Surrogate-model predictions

{"compound": "4H-SiC", "system": "Ti incorporated on the Si sublattice adjacent to Ti incorporated on the Si sublattice", "method": "ML-HSE06", "binding energy (positive if they attract) (Fermi level at the valence band's top) [eV]": 0.11}